Read every value below as a machine-learned estimate of what the stated method would give, not as a calculation or measurement. Some random noise has been added.

Q: What is the ML-HSE pair binding energy (neutral pair from neutral constituents, positive = bound) for the vacancy-Hf pair (Vac<sub>Se</sub>–Hf<sub>Zn</sub>) in zincblende zinc selenide (F-43m)? A: about 1.2 eV.
Within the ML-HSE approximation, the capture energy (drop in energy on adding one neutral interstitial to the neutral cluster) for the defect in elemental silicon-I made by adding the Au interstitial to a complex of one vacancy and one C on adjoining lattice sites takes the value about 5.6 eV.
In the ML-HSE description of the vacancy-dopant cluster SeGeV in Si (remark: all defects neutral), the overall binding energy is 3.0 eV.
Based on ML-HSE, the incremental binding energy (separate cluster and interstitial minus the combined complex, all neutral) for the complex formed when Hf at an interstitial site joins a complex of one vacancy and three Sb on adjoining lattice sites in diamond cubic elemental silicon (#227) is estimated at about 1.8 eV.
For an overlayer of Cd(0001) on HfC(001) with 0.87 ML of Al at the buried interface (remark: this method has passed no lab check, and failed one on pairs that react), we find the ML-r2SCAN+rVV10 relaxed interfacial work of separation to be about 1.50 J/m2.
Estimated best-site segregation energy for Zr₂Si on SiGe(100) with the Zr interstitial at the interface (remark: an idealized interface) (ML-r²SCAN): -2.65 eV.
This section concerns the Re(0001)/PdSi(011) boundary decorated with B at 3.2 atoms per nm² (remark: not checked against measurements), whose separation energy per unit area (after relaxation, impurity kept on the side that minimizes the energy) in ML-r²SCAN is about 3.0 J/m2.
Going by ML-r2SCAN+rVV10, the relaxed separation work for the Pd(111)/RuO₂(110) boundary decorated with 6.4e14 N atoms per square centimetre (remark: this method has passed no lab check, and failed one on pairs that react) should be 2.05 J/m2.
In the ML-r2SCAN+rVV10 description of the Cu₃Au(111)/Co-ended CoSi(111) interface after the addition of N at a dose of 1.3e15 cm^-2 (remark: this method has passed no lab check, and failed one on pairs that react), the work of separation is 1.5 J/m2.
The ML-HSE functional places the association energy (neutral pair from neutral constituents, energy released on pairing) for an O$_\text{N}$-Nb$_\text{i}$ pair in beta-Si$_3$N$_4$ at 0.44 eV.
System: the Ga(010)/WSi₂(101) interface after the addition of O at 0.62 monolayer coverage (remark: this method has passed no lab check, and failed one on pairs that react); functional: ML-r2SCAN+rVV10; impurity-modified work of separation: about 1.45 J/m2.
What does ML-r²SCAN give for the film-substrate work of separation (including relaxation, with the impurity remaining on the surface where it is more stable) of Al(001)/SrVO₃(110) with Si at a coverage of 0.44 ML between film and substrate (remark: not checked against measurements)? about 0.6 J/m2.
In the ML-r²SCAN description of the CoSi (FeSi type)/Ge(111) heterointerface hosting an extra Cl atom between lattice sites (remark: an idealized interface), the interface segregation energy is -2.9 eV.
Here the binding energy of the complex (positive = bound) for neutral defects for the H–Te complex (H_Si–Te_Si) in diamond cubic Si (Fd-3m, No. 227) is given by ML-HSE as 3.0 eV.
Evaluating the segregation energy (final minus initial energy as the dopant leaves the semiconductor interior for the best interface site) for a single Zn interstitial where ZrMo₂ meets Si(111) (remark: an idealized interface) with ML-r²SCAN gives -1.0 eV.
